Estimates, from a fitted model

Columns: ML-estimated Vickers hardness [GPa]; ML-estimated Debye characteristic temperature [K]
zirconium calcium copper oxide (Zr4CaCu3O12) = 11.4 570
intermetallic CoBi = 3.86 244
LiAlFeF7 = 4.39 505
cerium neodymium boride (Ce0.37Nd0.63B6) = 27.8 697
intermetallic PtSc3Sn3 = 5.3 300
Nb3B1.9O0.1 = 22.5 620
CaSrSi4O4N4 = 10.7 594
cobalt bismuth sulfide (CoBiS) = 5.5 289
Mn1.67Ru0.33 (space group Pm-3m) = 5.2 404
niobium tantalum boride (Nb0.76Ta0.24B2) (space group P6/mmm, hexagonal) = 24.3 773
Fe2MoSi4 = 10.9 669
intermetallic ErScAl4 = 3.99 443
intermetallic Zr5Ga5Bi = 6.4 340
Si3As4 = 6.0 322
lanthanum cobalt phosphide (LaCo6P10) = 12.0 597
calcium strontium vanadium oxide (Ca3SrV2O9) = 5.1 452
gadolinium cobalt boride (GdCoB4) = 15.8 642
LiCe3Mn6AlGe7 = 5.1 331
intermetallic Zr2Ni0.88Fe0.12 = 6.1 226
Ir2Sb8O15 = 4.19 255
hafnium niobium boride (Hf0.79Nb0.21B2) = 21.3 714
B2S = 18.8 911
erbium titanium sulfide (Er2Ti2S7) = 3.33 317
Ag2CuSe2O6 = 2.39 233
PrMo2P2N = 8.3 422
AlAgCd2Se4 = 1.59 193
cobalt nickel antimonide (Co0.4Ni0.6Sb3) = 4.77 259
VNiTeBr (space group F-43m, cubic) = 2.48 185
indium sulfide (In4S3) = 1.54 225
Sr2ScNiNO3 = 7.5 398
HfFeTaTiZrC5 = 21.9 580
intermetallic Zr7Pd10 = 5.5 223